formula & space group & functional & result \\
\hline
Zn2Si3O8 & No. 12 & ML-r2SCAN meta-GGA & dE_g/dP 38 meV/GPa \\
BiAl3Cu12 & No. 71 & ML-r2SCAN meta-GGA & energy of formation including the spin-orbit interaction -0.05 eV atom⁻¹ \\